Nb2O3 (P4), (100) surface by ML-r²SCAN -> specific surface energy 1.45 J m-2
bilayer BiRbP2S6 by ML-r²SCAN+rVV10 (remark: this method failed a lab check) -> W$_{sep}$ 0.235 J m-2
Lu6MgZn2Se12 (Pnma) by ML-r²SCAN -> shear modulus G 29.2 GPa
iron trichloride (Pm$\bar{3}$m), (111) surface, from the bulk band edges by ML-r²SCAN+U -> ionization energy 8.25 eV
amorphous Si54C35Fe11 at 2.222 g/cm³ by ML-r²SCAN+rVV10 (remark: a learned potential made the glass) -> Young's modulus (Y) 151 GPa
CsGaAsH (P3m1), (11$\bar{2}$0) surface by ML-r²SCAN+rVV10 -> ionization energy 3.68 eV
Ce$_3$Te$_2$S$_2$ (C2/m) by ML-r²SCAN (remark: without LO-TO splitting) -> highest phonon wavenumber at q = 0 (without LO–TO splitting) 246 1/cm
amorphous La40Hf40Ta20 oxide by ML-r²SCAN+rVV10 (remark: a learned potential made the glass) -> density 7.82 g cm⁻³
ordered Ga$_{0.5}$Al$_{0.5}$P (P$\bar{4}$m2), Mg on the Al site ($\mathrm{Mg_{Al}}$) by ML-r²SCAN with HSE06 band edges (remark: further charges may be stable) -> (0/−) acceptor level above the valence band 0.06 eV
K6O(AsO4)Br (F-43m) by ML-r²SCAN -> electron effective mass 0.49 m0
Sc$_4$Si$_3$Pd$_3$Au$_2$ (Pm) by ML-r²SCAN -> formation energy per atom -0.89 eV atom⁻¹
monolayer GeS in contact with Fe(110) by ML-r²SCAN+rVV10 with HSE06 band edges (remark: this method failed a lab check) -> electron barrier height 1.09 eV
SrHf$_2$Cd$_2$N$_8$ (P312) by ML-HSE06 -> predicted VBM–CBM gap 1.90 eV
Y7LuSb3O19 (P1) by ML-r²SCAN+rVV10 -> hole mass 10.9 m0
Fm-3m ErSb(100) on I-42d ZnSnP2(110) by ML-r²SCAN+rVV10 (remark: this method failed a lab check) -> ideal work of separation 0.77 J m-2
Al0.1875Ga0.8125As0.1875P0.8125/Al0.0625Ga0.9375As on GaAs(001) by ML-HSE06 + spin-orbit coupling (remark: this method failed a lab check) -> VBO (first layer relative to the second layer) -0.30 eV